# Output of a DFT surrogate for known or invented materials

With ML-r2SCAN+U and HSE06, we obtain for triclinic AcMnTeO6 (space group P-1) a total (electronic + ionic) dielectric constant of 13.1. With ML-r2SCANh, we obtain for Ca2ZrO3 (space group R-3) a total (electronic + ionic) dielectric constant of 17.2. With ML-r2SCAN and r2SCAN+rVV10, we obtain for trigonal IrSeF (space group P3m1) a total (electronic + ionic) dielectric constant of 14.2. With ML-hybrid DFT (HSE06), we obtain for HgTa2O6 (space group P-31m) a total (electronic + ionic) dielectric constant of 27.4. With ML-DFT (r2SCAN), we obtain for orthorhombic NdAl2Cu8H20N7 (space group P212121) a total (electronic + ionic) dielectric constant of 8.7. Calculations on monoclinic LiInZr2O6 (space group Cm) with ML-DFT (r2SCAN) yield a total (electronic + ionic) dielectric constant of 17.4. With ML-r2SCAN0, we obtain for orthorhombic lanthanum(III) molybdate (La2Mo3O12) (space group Pbcn) a total (electronic + ionic) dielectric constant of 6.8. Calculations on tetragonal CaZnCdSiSe4 (space group I-4) with ML-DFT (r2SCAN) yield a total (electronic + ionic) dielectric constant of 11.8.